Surrogate-model predictions.

We ran ML-DFT (r2SCAN) on monoclinic Gd$_3$AlFeTe$_9$Se$_2$ in #15 and found that its mean electron mass is 1.29 m_e.